compound; functional; specific interface energy γi [J m-2]
K on N-terminated diamond(001); ML-r2SCAN; 2.97